crystal, space group, theory, remark, result
Sc21Nb9Ga2Sn3N36, R-3m, ML-r2SCAN, -, Drude plasma energy ħΩ_p 2.7 eV
β-Al1.25In0.5Ga0.25O3/β-Ga2O3 heterojunction grown on β-Al0.5In0.25Ga1.25O3(001), -, an ML model of a dielectric-dependent hybrid + SOC, this method failed a lab check, barrier height for electrons going from β-Al1.25In0.5Ga0.25O3 to β-Ga2O3 -0.5 eV
Pnma TiSi(001) on Fm-3m TiN(100), -, ML-r²SCAN+rVV10, this method failed a lab check, work of interfacial separation 1.8 J/m²
GeMgRhTi, I-4m2, ML-r2SCAN, -, Drude plasma energy ħΩ_p 2.8 eV
Cs2O4RbV(101) surface, P2_1/m, ML-r2SCAN, -, ionization energy 4.1 eV
"TiAlOxNy glass (Ti:Al = 71:29, O:N = 49:51)", -, ML-r²SCAN+rVV10, a learned potential made the glass, E 167 GPa
TaCuGe, Pnma, ML-r2SCAN, -, electrical resistivity at 300 K 32 μΩ-cm
Ta3V4, I4/mmm, ML-r2SCAN, -, shear modulus G 56 GPa